Approximate values: calculated results with some random noise added.

With exchange and correlation described by approximate r2SCAN with HSE06 band edges, the p-type Schottky barrier for Rh2Ge on BeTe(001) (remark: this method failed a lab check: a barrier's change between two contacts on one III–V crystal; this method failed a lab check: a barrier's change between two nitrides or other such compounds on Si or Ge) is 0.37 eV.
Property: p-type Schottky barrier; system: the interface between cobalt and aluminum nitride (0001) (remark: this method failed its lab check); approximate r2SCAN with HSE06 band edges value: about 1.94 eV.
The approximate r2SCAN with HSE06 band edges result for the p-type Schottky barrier of the interface between iridium oxide and 6H-SiC(0001) (remark: this method failed its lab check) is about 0.81 eV.
The short answer is that the approximate r2SCAN+rVV10 with HSE06 band edges p-type Schottky barrier for a tetragonal zirconium silicon selenide (001) contact on orthorhombic dicalcium silicide (100) (remark: this method failed a lab check: a barrier's change between two metals on one substrate) is -0.32 eV.
For C2/m CuAl(001) on P43212 Cu2S(101) (remark: this method failed a lab check: a barrier's change between two metals on one substrate), the p-type Schottky barrier at the approximate r2SCAN+rVV10 with HSE06 band edges level of theory is about 1.3 eV.
In the case of P-3m1 Sc2C(0001) on P63/mmc WSe2(0001) (remark: this method failed a lab check: a barrier's change between two metals on one substrate), the p-type Schottky barrier from approximate r2SCAN+rVV10 with HSE06 band edges is 0.66 eV.
For reference, the approximate r2SCAN+rVV10 with HSE06 band edges p-type Schottky barrier for a fcc aluminum(100) contact on orthorhombic antimony trisulfide (100) (remark: this method failed a lab check: a barrier's change between two metals on one substrate) is 1.63 eV.
According to approximate r2SCAN with HSE06 band edges, the p-type Schottky barrier for YCu5 on AlGaN2(000-1) (remark: this method failed its lab check) equals about 2.11 eV.
The p-type Schottky barrier obtained with approximate r2SCAN with HSE06 band edges for the interface between aluminum and AlGaSb2(001) (remark: this method failed a lab check: a barrier's change between two contacts on one III–V crystal; this method failed a lab check: a barrier's change between two nitrides or other such compounds on Si or Ge) is 0.1 eV.
Property: p-type Schottky barrier; system: Pm-3m YMg(110) on R-3c Ga2O3(01-12) (remark: this method failed a lab check: a barrier's change between two metals on one substrate); approximate r2SCAN+rVV10 with HSE06 band edges value: 5.06 eV.
Using approximate r2SCAN+rVV10 with HSE06 band edges, we find that the p-type Schottky barrier for an antifluorite diiridium phosphide (111) contact on antifluorite beryllium carbide (111) (remark: this method failed a lab check: a barrier's change between two metals on one substrate) is 0.34 eV.
Within the approximate r2SCAN with HSE06 band edges approximation, the p-type Schottky barrier for the interface between HfRu and InGaP2(110) (remark: this method failed its lab check) takes the value about 0.8 eV.
Method: approximate r2SCAN with HSE06 band edges; property: p-type Schottky barrier; structure: the a-HfO2–RhTc interface (remark: a learned potential made the glass; doubtful); value: 3.61 eV.
